Surrogate-model predictions for materials that may not exist

crystal & symmetry & functional & intensity reflection coefficient at 650 nm [%] \\
\hline
SnGd4C2Te & P-6m2 & ML-r2SCAN & 41.4 \\
Ru5TaSi4 & I-42m & ML-r2SCAN & 46.4 \\
Pd7Sn3Fe4Mn6 & P42/mmc & ML-r2SCAN & 55.6 \\
HfSc3Ga3AgPd4 & Cm & ML-r2SCAN & 52.2 \\
Cu5Co4AlCa2AsP3 & Pmmn & ML-r2SCAN & 52.2 \\
Rh25Zr2Y3La20 & I4/mmm & ML-r2SCAN & 51.3 \\
Zr4Si3Sb & P63/mmc & ML-r2SCAN & 50.4 \\
Pt5Sc2P2 & P4/mmm & ML-r2SCAN & 59.2 \\
Sc2NiAg8 & I41/amd & ML-r2SCAN & 58.3 \\
SnPd3La2 & R-3m & ML-r2SCAN & 55.4 \\
Ti2Mg4Ca & Cmmm & ML-r2SCAN & 65.4 \\
Pd9Cu3In8 & P-3m1 & ML-r2SCAN & 64.8 \\
MnCu3Er3 & Cmcm & ML-r2SCAN & 64.7 \\
Rh23Zn3Ho7La14 & P4/mmm & ML-r2SCAN & 52.1 \\
BaPd2SiAl2 & R-3m & ML-r2SCAN & 57.0 \\
Cd3KRb4F12 & Im-3m & ML-r2SCAN & 5.0 \\
Au5Mg3 & P4/mmm & ML-r2SCAN & 82.5 \\
NbMo7Si16 & P4/mmm & ML-r2SCAN & 46.0 \\
Sr2CAgB & P4/mmm & ML-r2SCAN & 36.6 \\
SrCa5 & P4/mmm & ML-r2SCAN & 79.1 \\
Ga3CoBa2 & Fmmm & ML-r2SCAN & 53.4 \\
Y2SnS & R-3m & ML-r²SCAN+rVV10 & 45.3 \\
LiSm2Rh2 & Immm & ML-r2SCAN & 52.0 \\
Sc5Ho4Si6 & Immm & ML-r2SCAN & 49.0 \\